tin(100)/1L-HfS2 | ML-r2SCAN+rVV10 | rigid work of separation: 0.40 J/m2
Be2Se3Zn in P3_1 | ML-r2SCAN | K0: 74 GPa
Ga2O7Ti2 in P-1, (112) surface | ML-r2SCAN | specific surface energy: 1.02 J/m2
film of ZrRu2 on silicon(110) | ML-r2SCAN with HSE06 band edges (remark: this method failed a lab check) | electron Schottky barrier: 0.43 eV
bcc tungsten(110) deposited on B2 YAg(110) | ML-r2SCAN+rVV10 (remark: this method failed a lab check) | interfacial work of separation: 3.33 J/m2
GeSi3W9 in I4/mcm | ML-r2SCAN | ΔEf: -0.03 eV/atom
CaMg9Ni3 in P6_3/mcm, (0001) surface | ML-r2SCAN | specific surface energy: 0.88 J/m2
Fm-3m PbF2(110) on F-43m AlAs(110), fit 2 | ML-r2SCAN+rVV10 (remark: this method failed a lab check) | interfacial work of separation: 1.48 J/m2
MoNi4 on Si(110), with segregated Cl | ML-r2SCAN | specific interface energy γi: -0.64 J/m2
film of TiNi3 on aluminum phosphide (001) | ML-r2SCAN with HSE06 band edges (remark: this method failed a lab check) | electron Schottky barrier: 0.69 eV
P-3m1 CaZn2As2(0001) on R-3m RbTbS2(10-14), fit 2 | ML-r2SCAN+rVV10 with HSE06 band edges (remark: 4f levels left out) | valence-band offset (CaZn2As2 minus RbTbS2): 1.90 eV
MoSi2-type OsAl2(001) deposited on rhombohedral IGZO(11-20) | ML-r2SCAN+rVV10 with HSE06 band edges | valence-band offset (OsAl2 minus InGaZnO4): 2.52 eV
junction between potassium niobate and KNb0.25Ta0.75O3, pseudomorphic on Ba0.5Pb0.5TiO3(001) | an ML model of a dielectric-dependent hybrid+SOC (remark: this method failed a lab check) | conduction-band offset (KTa0.75Nb0.25O3 minus KNbO3): 0.42 eV
amorphous Ge54Y35Ta11 oxide | ML-r2SCAN (remark: a learned potential made the glass) | estimated band gap including tail states: 3.89 eV
HfSiS/1L-PdS2 | ML-r2SCAN+rVV10 with HSE06 band edges (remark: this method failed a lab check) | electron Schottky barrier: 0.76 eV
Ag3Ga2Sn in Cmcm | ML-PBEsol | electrical resistivity at 300 K: 14.9 μΩ-cm